Within ML-HSE, Zn3Cd3Si2Pt3O16 (space group Imma) is found to have a sub-gap reflectivity R of 0.129.
Within ML-r²SCAN, Tm2Nb6Cr2S15 (space group C2, no. 5) is found to have a sub-gap reflectivity R of 0.315.
Within ML-HSE, Ba2PdZrO6 (space group Fm-3m) is found to have a sub-gap reflectivity R of 0.167.
AlSeS2O2 (space group C2/m, no. 12) was studied in ML-r2SCAN+U, where its sub-gap reflectivity R equals 0.137.
MnPdO3 (space group Immm, no. 71) was studied in ML-HSE, where its sub-gap reflectivity R equals 0.254.
Mg2Zn2As4S7O7 (space group P-1, no. 2) was studied in ML-r²SCAN, where its sub-gap reflectivity R equals 0.112.
Within ML-r²SCAN, CaZr3Sc2Cu6O14 (space group Cm, no. 8) is found to have a sub-gap reflectivity R of 0.152.
Ga2(AsO4)Cl (space group P21/m, no. 11) was studied in ML-r2SCAN+U and HSE06, where its sub-gap reflectivity R equals 0.090.